Crystal; Space group; System; Method; Remark; Result
non-crystalline SiMgON (37.4 at.% Si, 2.8 at.% Mg, 23.9 at.% O and 35.9 at.% N); -; -; ML-r²SCAN+rVV10; a learned potential made the glass; density 2.8 g/cm³
Ag8Al2Si; C2/m; -; ML-r2SCAN; -; shear modulus 28 GPa
GaZn2V3; P4/mmm, no. 123; -; ML-r2SCAN; -; energy of formation -0.2 eV/atom
a-Fe-Co-B-Al (18 at.% Co, 12 at.% B and 11 at.% Al, balance Fe); -; -; ML-r2SCAN; "a learned potential made the glass; the modulus is about 15% above a fully relaxed glass's"; Young's modulus 155 GPa
Mn6Y2Na3Ge15; I4/mmm, no. 139; -; ML-r2SCAN; -; shear modulus 39 GPa
monoclinic Pt5Se4(001)/cubic PbO(100) Schottky contact; -; -; ML-r²SCAN+rVV10 with HSE06 band edges; this method failed a lab check; electron barrier 1.0 eV
Cd2GaZn5; Immm, no. 71; -; ML-r2SCAN; -; predicted band gap 0.0 eV
GaIn2F5; C2/c, no. 15; manganese incorporated on the gallium sublattice; ML-r²SCAN+rVV10 with HSE06 band edges; further charges may be stable; transition level above valence band (0/-1) 1.5 eV